Estimates, from a fitted model

The ML-estimated E_g of CdS0.98Se0.02 is close to 2.36 eV.

Likewise, SnGeTe4 possesses an ML-estimated band gap of 0.39 eV.

Room-temperature ML-estimated E_g of Cs2HgGe3Se8: 2.55 electron-volts

Zn0.8Cd0.2Cu2SnS4 has an ML-estimated bandgap of 1.27 electron volts.

Meanwhile, the ML-estimated band-gap energy of TaCd2NiO6 is 3.06 eV.

Cd0.95Y0.05O (room temperature) — ML-estimated E_g: 2.41 eV